Formula, Symmetry, Method, Remark, Result
AlGaSb2 (110) contacted by NbO, -, ML-r²SCAN with HSE06 band edges, this method failed a lab check, electron injection barrier 0.63 eV
"KxAg1−xTaO3 (x = 0.5)/PbHfO3 interface, coherently strained to (001)-oriented SrTiO3", -, an ML model of a dielectric-dependent hybrid + spin-orbit coupling, this method failed a lab check, valence band lineup (first layer measured from the second layer) -0.59 eV
orthorhombic Fr4In6O13, Iba2, "ML-HSE06 with spin-orbit coupling where it matters, over all directions", -, electron effective mass m* 0.38 m0
a-SiO2/a-HfO2 (oxide layer: 50% Al + 50% Y), -, ML-r2SCAN, a learned potential made the glass; this method failed a lab check; the HfO2 is largely crystalline, ΔVT -0.171 V